BaHfTl2Pt2F14 [C2/c] by ML-r²SCAN => infrared intensity I_IR of the strongest IR-active phonon 753 km/mol
SrSb2F12 [P-1] by ML-r2SCAN+rVV10 and r2SCAN => infrared intensity I_IR of the strongest IR-active phonon 404 km/mol
Li3KSe2 [Ibam] by ML-r²SCAN => infrared intensity I_IR of the strongest IR-active phonon 411 km/mol
Hf2Ti2MnF17 (hafnium titanium manganese fluoride) [P2/m] by ML-r2SCAN+U and HSE06 => infrared intensity I_IR of the strongest IR-active phonon 1607 km/mol
SrVNiGaO5 [C2] by ML-r2SCAN+U and HSE06 => infrared intensity I_IR of the strongest IR-active phonon 944 km/mol
RbCa2Nb3O10 [Pc] by ML-r²SCAN => infrared intensity I_IR of the strongest IR-active phonon 3222 km/mol
BaPbGe2O6 [Cmcm] by ML-r²SCAN => infrared intensity I_IR of the strongest IR-active phonon 1403 km/mol
AgLaW2O8 (silver lanthanum tungsten oxide) [I-4] by ML-r²SCAN => infrared intensity I_IR of the strongest IR-active phonon 4015 km/mol
YBiS3 (yttrium bismuth sulfide) [P21/m] by ML-r2SCAN+rVV10 and r2SCAN => infrared intensity I_IR of the strongest IR-active phonon 819 km/mol
Ag2GaInSe4 (silver gallium indium selenide) [I-4] by ML-r²SCAN => infrared intensity I_IR of the strongest IR-active phonon 403 km/mol
Ca2ZrVHO5 [Cmc21] by ML-r2SCAN and HSE06 => infrared intensity I_IR of the strongest IR-active phonon 1748 km/mol
CsKAlInAs4O14 [Pmn21] by ML-r²SCAN => infrared intensity I_IR of the strongest IR-active phonon 1499 km/mol
Na2SrAlF7 (sodium strontium aluminum fluoride) [P-1] by ML-r2SCAN+U and HSE06 => infrared intensity I_IR of the strongest IR-active phonon 372 km/mol
Ge10Te3 [Im-3] by ML-r2SCAN+rVV10 and r2SCAN => infrared intensity I_IR of the strongest IR-active phonon 493 km/mol
Li10Al2Ni6SnO16 [R3] by ML-r2SCAN+U and HSE06 => infrared intensity I_IR of the strongest IR-active phonon 3881 km/mol
Sr3Cu2O4 (strontium copper oxide) [Cc] by ML-r²SCAN => infrared intensity I_IR of the strongest IR-active phonon 647 km/mol
CaMgP2O7 [P-1] by ML-r²SCAN => infrared intensity I_IR of the strongest IR-active phonon 1062 km/mol
ZnGeTe6As5P [I212121] by ML-r²SCAN => infrared intensity I_IR of the strongest IR-active phonon 513 km/mol
SrTiSeO6 [P-31c] by ML-r²SCAN => infrared intensity I_IR of the strongest IR-active phonon 3008 km/mol
K2TaNbSi4O14 [P1] by ML-r²SCAN => infrared intensity I_IR of the strongest IR-active phonon 3617 km/mol
N2SeS [R3m] by ML-r2SCAN+rVV10 and r2SCAN => infrared intensity I_IR of the strongest IR-active phonon 723 km/mol
CdZnSb4 [P21/c] by ML-r2SCAN+rVV10 and r2SCAN => infrared intensity I_IR of the strongest IR-active phonon 81 km/mol
Gd6Zn3As2PbO18 [Pna21] by ML-r2SCAN and HSE06 => infrared intensity I_IR of the strongest IR-active phonon 2056 km/mol
CoAlSeO6 [P312] by ML-r2SCAN+U => infrared intensity I_IR of the strongest IR-active phonon 2613 km/mol
CuAlSeO [Cc] by ML-r²SCAN => infrared intensity I_IR of the strongest IR-active phonon 501 km/mol
Mg2Cu3O5 (magnesium copper oxide) [P21] by ML-PBEsol+U => infrared intensity I_IR of the strongest IR-active phonon 828 km/mol
CrTmS3 [R-3] by ML-r2SCAN+rVV10 and PBEsol+U => infrared intensity I_IR of the strongest IR-active phonon 897 km/mol
Bi3CuO5 (bismuth copper oxide) [P21/m] by ML-r2SCAN and HSE06 => infrared intensity I_IR of the strongest IR-active phonon 1417 km/mol
CsBaI3 (cesium barium iodide) [Pnma] by ML-r2SCAN+rVV10 and r2SCAN => infrared intensity I_IR of the strongest IR-active phonon 69 km/mol
Zr9CrO20 (zirconium chromium oxide) [P1] by ML-r2SCAN+U and HSE06 => infrared intensity I_IR of the strongest IR-active phonon 3629 km/mol
Ca2Cu3O5 (calcium copper oxide) [Cmmm] by ML-PBEsol+U => infrared intensity I_IR of the strongest IR-active phonon 1510 km/mol
NaTm4SnS3N3 [P21/c] by ML-r²SCAN => infrared intensity I_IR of the strongest IR-active phonon 2289 km/mol